Learned estimates of DFT results for materials that may not exist (not simulated directly):

Within ML-r2SCAN meta-GGA, LaZrNb4 in Cmcm is found to have a r2SCAN plasma frequency of 3.9 eV.